# Properties predicted by machine learning (not calculations)

| Crystal | Functional | Remark | Energy of formation [eV per atom] |
|---|---|---|---|
| MgLaCo glass (atomic ratio Mg:La:Co = 52:40:8) | ML-r²SCAN | a learned potential made the glass | 0.0 |
| amorphous In25.1Hf12.4O62.5 | ML-r²SCAN+rVV10 | a learned potential made the glass | -2.5 |
| amorphous SbSeS (atomic ratio Sb:Se:S = 7:31:62) | ML-r²SCAN+rVV10 | a learned potential made the glass | 0.1 |
| amorphous Hf–Al–O–N (26.1 at.% Hf, 13.5 at.% Al, 36.2 at.% O and 24.2 at.% N) | ML-r²SCAN+rVV10 | a learned potential made the glass | -2.7 |
| amorphous Zn22.5Ga14.3Sn6.5O56.8 | ML-r²SCAN+rVV10 | a learned potential made the glass | -1.8 |
| amorphous Ga17.4Zn12W6.2In3.1O61.3 | ML-r²SCAN+rVV10 | a learned potential made the glass | -1.9 |
| amorphous Ge20.8Ga9.5Zn4.7Zr1.5O63.5 | ML-r²SCAN+rVV10 | a learned potential made the glass | -1.8 |
| amorphous LaSeS (atomic ratio La:Se:S = 52:29:19) | ML-r²SCAN+rVV10 | a learned potential made the glass | -1.9 |